Surrogate-model predictions

{"formula": "Pm3̄m TbMg(110)/Cmcm barium zinc oxysulfide (110) interface", "xc": "surrogate r²SCAN+rVV10", "remark": "this method failed a lab check: work of separation", "work of separation [J/m²]": 2.22}
{"formula": "Fm3̄m palladium(100)/Cmc2₁ barium zinc fluoride (110) interface", "xc": "surrogate r²SCAN+rVV10", "remark": "this method failed a lab check: work of separation", "work of separation [J/m²]": 0.6}
{"formula": "Pm-3m VIr3(100) on R-3c LaCuO3(01-12)", "xc": "surrogate r²SCAN+rVV10", "work of separation [J/m²]": 5.92}
{"formula": "Pm3̄m BaNbO₃(110)/Pm3̄m NbIr₃(100) interface", "xc": "surrogate r²SCAN+rVV10", "work of separation [J/m²]": 2.44}
{"formula": "Pm3̄m TmAu(100)/Pnma dicalcium silicide (011) interface", "xc": "surrogate r²SCAN+rVV10", "remark": "this method failed a lab check: work of separation", "work of separation [J/m²]": 1.81}
{"formula": "P4/nmm BaHBr(001) on P-3m1 ZrS2(0001)", "xc": "surrogate r²SCAN+rVV10", "work of separation [J/m²]": 0.26}
{"formula": "P4/mmm iron platinum (101)/Pm3̄m ruthenium aluminide (100) interface", "xc": "surrogate r²SCAN+rVV10", "work of separation [J/m²]": 4.13}
{"formula": "P42/mnm Ti2N(110) on P63mc ZnO(10-10)", "xc": "surrogate r²SCAN+rVV10", "remark": "this method failed a lab check: work of separation", "work of separation [J/m²]": 2.98}
{"formula": "P-6m2 MoP(10-11) on Fm-3m Au(100)", "xc": "surrogate r²SCAN+rVV10", "work of separation [J/m²]": 2.74}
{"formula": "Pnnm Pd2B(010) on I4/mmm NbPd3(001)", "xc": "surrogate r²SCAN+rVV10", "work of separation [J/m²]": 3.58}
{"formula": "P6₃mc gallium nitride (112̄0)/C2/c lanthanum niobate (010) interface", "xc": "surrogate r²SCAN+rVV10", "work of separation [J/m²]": 1.73}
{"formula": "Al(111) on GeO2(0001) (quartz structure)", "xc": "surrogate r²SCAN+rVV10", "remark": "this method failed a lab check: a work of adhesion's change between two substrates", "work of separation [J/m²]": 0.32}